Neural-network predictions for materials that may not exist (not simulated directly):

Q: What does an ML model of a dielectric-dependent hybrid with spin–orbit coupling give for SrZrO3/PbTi0.5Ge0.5O3 on Sr0.5Pb0.5Sn0.25Ti0.75O3(001) (remark: this method failed a lab check)?
A: The electron barrier from SrZrO3 into PbTi0.5Ge0.5O3 is -1.33 eV.

Task: estimate the ML model of a dielectric-dependent hybrid with spin–orbit coupling result for the Pb0.5Ca0.5SnO3/BiScO3 interface grown on GdScO3(001) (remark: this method failed a lab check).
Answer: electron barrier from Ca0.5Pb0.5SnO3 into BiScO3 0.21 eV

Task: estimate the ML model of a dielectric-dependent hybrid with spin–orbit coupling result for the LaScO3/CaTi0.25Zr0.75O3 interface grown on NdGaO3(001) (remark: this method failed a lab check).
Answer: electron barrier from LaScO3 into CaZr0.75Ti0.25O3 -1.58 eV

Task: estimate the ML model of a dielectric-dependent hybrid with spin–orbit coupling result for LaInO3/LaYO3 on SrSnO3(001) (remark: this method failed a lab check).
Answer: electron barrier from LaInO3 into LaYO3 1.81 eV